tetragonal CaNi2As2 [I4/mmm], neutral arsenic vacancy (VAs), arsenic-rich environment / ML-r2SCAN / formation enthalpy 2.20 eV
trigonal Y3P2Te [P-3m1], P_Te–Te_P double antisite, charge: 0 / ML-r2SCAN / site-exchange energy for two neighboring atoms 0.19 eV
film of Nb3Te on GaN(000-1) / ML-r2SCAN with HSE06 band edges (remark: this method failed a lab check) / n-type Schottky barrier height 0.80 eV
largely disordered MgRu deposited on amorphous ZrO2, interfacial oxygen 4.5 nm⁻² / ML-r2SCAN (remark: a learned potential made the glass) / unrelaxed work of adhesion 4.36 J m-2
cubic La2Rh6Cu(111) slab [Fm-3m] / ML-RPBE / adsorption energy of CO calculated with the RPBE functional -2.32 eV
film of Zr2Si on AlN(0001) / ML-r2SCAN / interface energy 1.99 J m-2
orthorhombic K2PdTe2 [Immm], interstitial hydrogen (H_i) / an ML model of the study of a defect (r2SCAN+rVV10, against HSE06's band edges, with one trapped carrier's self-interaction removed) (remark: further charges may be stable) / ΔE_f of the defect at midgap under optimal growth conditions for its formation 1.73 eV
CuAu(101)/fluorite-structured CeO2(110) / ML-r2SCAN+rVV10 with HSE06 band edges / n-type Schottky barrier height 1.07 eV